Estimated by a model fitted to DFT

We ran ML-HSE06 on a Ca atom occupying a Hf site beside Ca at a Hf site in monoclinic HfO2 and found that its binding energy in the neutral charge state is 0.58 eV.